1. tetragonal AgMg2InSe4 (No. 121), N(Se) defect: ML-r2SCAN+rVV10 with HSE06 band edges (remark: further charges may be stable) acceptor ionization energy (0/1-) 0.54 eV